Machine-learning estimates, not calculations

Interstitial Ta (Ta$_{\mathrm{i}}$) diffusion in ZnTe (zinc telluride) (doubly positive) was studied in surrogate HSE, where its migration barrier equals 1.63 eV. Within ML-estimated HSE, interstitial N (N$_{\mathrm{i}}$) diffusion in 4H-silicon carbide in P6$_3$mc (doubly negative) is found to have a migration barrier of 2.29 eV. N migration by the interstitial mechanism in CdTe in F-43m (zinc-blende, charge -1) was studied in ML-r²SCAN, where its migration barrier equals 0.93 eV. Interstitial Se (Se$_{\mathrm{i}}$) diffusion in AlN (aluminum nitride) (doubly negative) was studied in ML-predicted r²SCAN, where its migration barrier equals 1.53 eV. Within estimated HSE, Ge migration by the vacancy mechanism in ZnO in P63mc (wurtzite, on Zn's site, paired with a vacancy of Zn, charge 0) is found to have a migration barrier of 1.79 eV.